Surrogate-model predictions

Calculations on carbon substituting for oxygen next to sodium replacing an aluminum atom in theta-Al2O3 with ML-estimated HSE06 (remark: shallow levels aren't counted) yield a 0/-2 thermodynamic level (from VBM) of 4.02 eV.
Calculations on N on Si's site next to interstitial Fe in silicon with surrogate HSE06 yield a fixed-charge binding energy for N_Si(0) + Fe_i(0) → N_Si–Fe_i(0) of 1.31 eV.
Calculations on a complex of a Si_Ga substitution and a V_N vacancy in wurtzite GaN with ML-HSE06 yield a pair binding energy (Si_Ga(+1) + v_N(+3) → Si_Ga–v_N(+4)) of -1.58 eV.
With ML-estimated r2SCAN, we obtain for O(i)^+2 in Si3N4 (space group P63/m) (β-phase) a kinetic barrier to long-range diffusion of 1.34 eV.
With ML-estimated HSE06, we obtain for one Li atom in an interstitial position and the H interstitial side by side in alpha-quartz SiO2 (space group P3221) (remark: shallow levels aren't counted) a (+2/0) level measured from the valence band maximum of 3.59 eV.
With ML-HSE06, we obtain for one I atom in place of a host O atom immediately neighbouring the Li interstitial in m-HfO2 (remark: shallow levels aren't counted) a distance of the +8/+6 level below the conduction band of 5.56 eV.
Calculations on the 1NN complex of Ti occupying one Zn site with one In atom in place of a host Zn atom in wurtzite ZnO (space group P63mc) with ML-estimated HSE06 (remark: shallow levels aren't counted) yield a +2/+1 level, VBM-referenced of 2.33 eV.
Calculations on an extra F atom between lattice sites with I substituting for O as its nearest neighbour in monoclinic ZrO2 (space group P21/c) with estimated HSE06 (remark: shallow levels aren't counted) yield a transition level above valence band (+3/+2) of 0.48 eV.
With ML-HSE06, we obtain for interstitial S atoms carrying total charge -2 in Y2O3 (space group Ia-3) (bixbyite) a migration barrier of 1.72 eV.
Calculations on interstitial Si atoms [+4] in YOF (rhombohedral) with estimated r2SCAN yield a diffusion barrier of 2.18 eV.
With ML-estimated HSE06, we obtain for Ta at a site normally held by Mo adjacent to a single Si atom replacing S in 2H-MoS2 a binding energy for Si_S(0) + Ta_Mo(-1) → Si_S–Ta_Mo(-1) of -0.14 eV.
With ML-estimated HSE06, we obtain for C at an interstitial site and a single Mg atom replacing In on neighbouring sites in zinc-blende InP (space group F-43m) a reaction energy gain for Mg_In(-1) + C_i(0) → Mg_In–C_i(-1) of 0.46 eV.
Calculations on a Co interstitial next to a Mn_i interstitial in rock-salt MgO with surrogate HSE06 yield a binding energy (positive if they attract) (Fermi level at mid-gap) of 0.11 eV.
Calculations on germanium substituting for boron paired with hafnium substituting for boron in zinc-blende BAs with ML-estimated HSE06 yield a binding energy associated with Ge_B(+1) + Hf_B(+1) + 2 e⁻ → Ge_B–Hf_B(0) of -0.31 eV.
Calculations on a Sc_C substitution next to an extra, interstitial carbon atom in diamond with ML-predicted HSE06 yield a complex binding energy, Sc_C(0) + C_i(+1) → Sc_C–C_i(+1) of 4.45 eV.
Calculations on the Te_O-V_Ge pair in hexagonal GeO2 with ML-predicted HSE06 (remark: shallow levels aren't counted) yield a ε(0/-1) referenced to the valence band edge of 4.36 eV.
Calculations on Be on Zr's site next to Cd on Hf's site in Hf0.5Zr0.5O2 in hafnia's polar orthorhombic form, with Hf and Zr in alternate (001) planes with ML-estimated HSE06 yield a binding energy of the -4 complex of -0.24 eV.
With estimated HSE06, we obtain for Zr(i) carrying total charge +4 in CaF2 (space group Fm-3m) (fluorite-type) a rate-limiting migration barrier of 2.87 eV.
Calculations on potassium at a carbon site next to nitrogen at a carbon site in 4H-SiC with estimated HSE06 yield a charge-conserving binding energy for K_C(-1) + N_C(+1) → K_C–N_C(0) of 1.3 eV.
Calculations on O on Ge's site next to interstitial Li in germanium with estimated HSE06 yield a reaction energy gain for O_Ge(0) + Li_i(+1) → O_Ge–Li_i(+1) of 0.83 eV.
Calculations on interstitial Nb diffusion in GaP (space group F-43m) (zinc-blende, charge +3) with surrogate r2SCAN yield a migration enthalpy of 1.69 eV.
With estimated HSE06, we obtain for the La_B substitutional defect as a nearest neighbour of the C_N substitutional defect in bulk hexagonal BN a binding energy, neutral complex from neutral partners of 1.15 eV.
With ML-predicted HSE06, we obtain for P on the O sublattice in the first coordination shell of a single Mo atom replacing In in bixbyite In2O3 a binding energy of the pair in charge state +4 of -0.44 eV.
With estimated HSE06, we obtain for a nearest-neighbor pair of an O atom at an interstitial site and interstitial F in β-Ga2O3 a binding energy (positive if they attract) (F_i(-1) + O_i(-2) → F_i–O_i(-3)) of 0.05 eV.
Calculations on the B_Ga substitutional defect and Ge substituting for Ga on neighbouring sites in zinc-blende GaAs with estimated HSE06 yield a pair binding energy for a Fermi level at the valence band's top of -0.03 eV.
Calculations on a nearest-neighbor pair of an In atom occupying a Sn site and a Ca atom occupying a Sn site in tetragonal rutile SnO2 with ML-estimated HSE06 yield a binding energy (positive if they attract) (Ca_Sn(-2) + In_Sn(-1) → Ca_Sn–In_Sn(-3)) of -0.85 eV.
Calculations on the interstitial Ni atom in charge state +2 in SiGe (space group F-43m) (ordered zinc-blende) with ML-predicted r2SCAN yield a migration barrier of 0.62 eV.
Calculations on In at an interstitial site in the first coordination shell of the Sc_In substitutional defect in InGaZnO4 (space group P2/m) (an ordered alloy) with ML-estimated HSE06 yield a binding energy of the complex formed via Sc_In(0) + In_i(+1) → Sc_In–In_i(+1) of 0.31 eV.
With estimated HSE06, we obtain for Br on O's site next to Y on Ti's site in rutile TiO2 (space group P42/mnm) (remark: shallow levels aren't counted) a ε(+2/0) − E_V of 0.53 eV.
Calculations on N on Te's site next to Y on Cd's site in zinc-blende CdTe with surrogate HSE06 yield a binding energy (positive if they attract) (Fermi level at the valence band's top) of 0.67 eV.
Calculations on a nearest-neighbor pair of Li on the Ga site and Be on the Ga site in In0.5Ga0.5As, with In and Ga in alternate (001) planes (the real alloy is mostly random) with surrogate HSE06 yield an association energy for Be_Ga(-1) + Li_Ga(-2) → Be_Ga–Li_Ga(-3) of -0.59 eV.
With surrogate r2SCAN, we obtain for mobile interstitial Pt carrying total charge 0 in YF3 (orthorhombic) a migration enthalpy of 1.17 eV.